Estimates for ideal, clean interfaces

ML-estimated r²SCAN+rVV10 run on CsCl-type PrCd (100) covered by cubic CoAl (110) finished: interface separation energy = 2.73 J m-2
ML-estimated r²SCAN+rVV10 run on TiO₂ (112) (I4₁/amd) covered by B2 YAg (110) (remark: this method failed a lab check: work of separation) finished: interface separation energy = 1.95 J m-2
ML-estimated r²SCAN+rVV10 run on P4/mmm CoPt(001) on Fm-3m CaF2(110) (remark: this method failed a lab check: work of separation) finished: interface separation energy = 0.73 J m-2
ML-estimated r²SCAN+rVV10 run on I4/mmm VNi3(001) on Fm-3m Pt(111) finished: interface separation energy = 5.82 J m-2
ML-estimated r²SCAN+rVV10 run on tetragonal WSi₂ (001) covered by β-Ta₂N (0001) finished: interface separation energy = 4.91 J m-2
ML-estimated r²SCAN+rVV10 run on Co (0001) on top of CrB-structured TaB (101) (remark: this method has passed no lab check, and failed one on pairs that react) finished: work of interfacial separation per unit area = 4 J m-2
ML-estimated r²SCAN+rVV10 run on CsCl-type LiTl (100) covered by orthorhombic ScGe (001) finished: interface separation energy = 1.2 J m-2
ML-estimated r²SCAN+rVV10 run on tetragonal Hf₂Ge (211) covered by cubic TiC (100) finished: interface separation energy = 2.94 J m-2
ML-estimated r²SCAN+rVV10 run on orthorhombic Ag₂O₃ (010) covered by tetragonal K₂HgO₂ (110) finished: interface separation energy = 1.75 J m-2
ML-estimated r²SCAN+rVV10 run on cubic TiC (100) covered by bcc Li (110) finished: interface separation energy = 1.82 J m-2
ML-estimated r²SCAN+rVV10 run on Im-3m Ra(100) on Fm-3m Rb2O(110) (remark: this method failed a lab check: work of separation) finished: interface separation energy = 0.66 J m-2
ML-estimated r²SCAN+rVV10 run on Zr (0001) on top of orthorhombic perovskite-structured CaTiO₃ (100) (remark: this method failed a lab check: a work of adhesion's change between two substrates) finished: work of interfacial separation per unit area = 2.37 J m-2
ML-estimated r²SCAN+rVV10 run on chalcopyrite AgGaTe₂ (110) covered by orthorhombic Bi₂O₂S (021) finished: interface separation energy = 0.3 J m-2
ML-estimated r²SCAN+rVV10 run on α-Ga (001) covered by hexagonal TaS₂ (0001) finished: interface separation energy = 0.85 J m-2
ML-estimated r²SCAN+rVV10 run on Cu (111) on top of SiC (10−10) (4H type) (remark: this method failed its lab check) finished: work of interfacial separation per unit area = 2.86 J m-2
ML-estimated r²SCAN+rVV10 run on tetragonal Ta₂B (001) covered by cubic FeNi₃ (111) finished: interface separation energy = 5 J m-2
ML-estimated r²SCAN+rVV10 run on Rh(001) on SrMoO4(112) (scheelite structure) (remark: this method failed a lab check: a work of adhesion's change between two substrates) finished: work of interfacial separation per unit area = 1.03 J m-2
ML-estimated r²SCAN+rVV10 run on tetragonal CuAlS₂ (101) covered by hexagonal C (0001) (remark: this method failed a lab check: work of separation) finished: interface separation energy = 0.28 J m-2
ML-estimated r²SCAN+rVV10 run on rhombohedral TlErS₂ (0001) covered by chalcopyrite CaGeN₂ (110) finished: interface separation energy = 0.39 J m-2
ML-estimated r²SCAN+rVV10 run on Ce(111) on MoC(10−11) (tungsten carbide structure) (remark: this method has passed no lab check, and failed one on pairs that react) finished: work of interfacial separation per unit area = 3.48 J m-2
ML-estimated r²SCAN+rVV10 run on TaN (11-20) (P-62m) covered by orthorhombic Nb₂C (100) finished: interface separation energy = 3.28 J m-2
ML-estimated r²SCAN+rVV10 run on Fm-3m CaF2(110) on R-3m Bi2Te3(0001) finished: interface separation energy = 0.26 J m-2
ML-estimated r²SCAN+rVV10 run on cubic AlAs (110) covered by orthorhombic NiSi (001) (remark: this method failed a lab check: work of separation) finished: interface separation energy = 1.56 J m-2
ML-estimated r²SCAN+rVV10 run on hexagonal YCuO₂ (11-22) covered by pyrite-type PtAs₂ (100) finished: interface separation energy = 1.17 J m-2
ML-estimated r²SCAN+rVV10 run on rhombohedral Sb₂Te₃ (0001) covered by hexagonal Pd₂Si (0001) (remark: this method failed a lab check: work of separation) finished: interface separation energy = 1.03 J m-2
ML-estimated r²SCAN+rVV10 run on cubic CdSe (110) covered by cubic RuAl (110) (remark: this method failed a lab check: work of separation) finished: interface separation energy = 1.76 J m-2
ML-estimated r²SCAN+rVV10 run on P-3m1 Nd2O2Se(01-11) on F-43m LiZnP(110) finished: interface separation energy = 0.84 J m-2
ML-estimated r²SCAN+rVV10 run on hexagonal AlN (10-10) covered by bcc V (100) (remark: this method failed a lab check: work of separation) finished: interface separation energy = 2.84 J m-2
ML-estimated r²SCAN+rVV10 run on Fm-3m Rh2P(100) on P4mm BaTiO3(100) (remark: this method failed a lab check: work of separation) finished: interface separation energy = 3.25 J m-2
ML-estimated r²SCAN+rVV10 run on P63/mmc InSe(0001) on Fm-3m Na2Se(111) finished: interface separation energy = 0.21 J m-2
ML-estimated r²SCAN+rVV10 run on perovskite Ti₃AlC (100) covered by cubic ErSb (100) finished: interface separation energy = 2.97 J m-2
ML-estimated r²SCAN+rVV10 run on Sn(100) on Na2O(111) (antifluorite structure) (remark: this method failed a lab check: a work of adhesion's change between two substrates) finished: work of interfacial separation per unit area = 0.43 J m-2